Compound & Space group & Functional & Remark & Result \\
\hline
LaAu$_4$Zn$_8$ & P312 & ML-r2SCAN meta-GGA & - & phonon-limited resistivity at 300 K 32.3 μΩ cm \\
Mn5Hg & Cmmm & ML-r2SCAN meta-GGA & - & phonon-limited resistivity at 300 K 34.4 μΩ cm \\
γ-Li$_3$PO$_4$ (101)/cubic ScPtSb (110) junction & - & ML-r2SCAN+rVV10 & this method failed a lab check & work of separation 0.87 J/m² \\
Al$_3$MoRh$_2$ & P-3m1 & ML-r2SCAN meta-GGA & - & plasma frequency 4.54 eV \\